Ga3Rh4Y (space group R-3m)
functional: ML-DFT-r2SCAN
remark: probably metallic, and in good metals electrons carry most of the heat
κ_min: 0.90 W/(m·K)

AuHgAs (space group P4/nmm)
functional: ML-r2SCAN+rVV10
remark: probably metallic, and in good metals electrons carry most of the heat
κ_min: 0.299 W/(m·K)

FeZn3Al4Mg3 (space group P-1)
functional: ML-DFT-r2SCAN
remark: probably metallic, and in good metals electrons carry most of the heat
κ_min: 1.01 W/(m·K)

Sn2Cu4ZnBaTe8 (space group I-4)
functional: ML-r2SCAN+rVV10
remark: probably metallic, and in good metals electrons carry most of the heat
κ_min: 0.390 W/(m·K)